# Values estimated by a neural network for real and hypothetical materials

Compound & Space group & Case & Method & Remark & Result \\
\hline
amorphous Ge22As19Se59 & - & - & ML-r²SCAN+rVV10 & a learned potential made the glass & energy of formation -0.1 eV/atom \\
tetragonal LaBiOS2 & - & - & ML-r2SCAN & without LO-TO splitting & ω_max(Γ) 489 1/cm \\
rhombohedral C4 Cd3 Zr7 & R-3m, #166 & - & ML-r2SCAN & - & bulk resistivity at room temperature 36 uOhm cm \\
KTa0.25Nb0.75O3/K0.5Ag0.5TaO3 heterostructure, pseudomorphic on KNbO3(001) & - & - & an ML model of a dielectric-dependent hybrid + SOC & this method failed a lab check & CBM of K0.5Ag0.5TaO3 relative to KTa0.25Nb0.75O3 0.7 eV \\
amorphous Si0.82Al0.18OxNy (N/(N+O) = 0.9) & - & - & ML-r²SCAN+rVV10 & a learned potential made the glass & energy of formation -1.3 eV/atom \\
La2Zr2As2CN & P-3m1 & - & ML-HSE06 & - & estimated electronic band gap 0.0 eV \\
hexagonal O1 Sc1 Zr2 & P63/mmc, #194 & - & ML-PBEsol & - & shear modulus μ 66 GPa \\
rhombohedral La6 O12 Sc1 & R-3, #148 & neutral O vacancy defect, O-rich regime & ML-r2SCAN & - & defect formation energy -0.4 eV \\